ML estimates.

[ML-DFT-LDA] monoclinic Fe1 Ge1 Ni1 [P2_1/m], (12-1) face: work function φ = 4.99 eV
[ML-r²SCAN+rVV10] tetragonal Al4 Ba2 La14 O5 S2 [I4/mmm]: estimated energy gap = 0.00 eV
[ML-r²SCAN+rVV10] Pd5In2O12 [C2/m], (111) surface: work function φ = 6.14 eV
[ML-r²SCAN with hybrid band edges] amorphous Ti0.9Sn0.1O2 on 4H-SiC (remark: a learned potential made the glass; this method failed a lab check): conduction-edge offset (Ti0.9Sn0.1O2 minus 4H-SiC) = -0.37 eV
[ML-r2SCAN meta-GGA] Ni3Cr electrode on HfO2 (remark: a learned potential made the glass): work of separation with slabs frozen at the interface geometry = 2.16 J/m2
[ML-r²SCAN+rVV10 with HSE06 band edges] Fm-3m NaF(100) on P21/c LaTaO4(100): VBO (NaF − LaTaO4) = -2.34 eV
[ML-r²SCAN with HSE06's shift] amorphous Zr84Hf12Al4 oxide (remark: a learned potential made the glass; this method failed a lab check): estimated E_g (Tauc) = 5.10 eV
[ML-HSE06 hybrid DFT] Sc2CrO6 [I-42m]: high-frequency relative permittivity = 4.36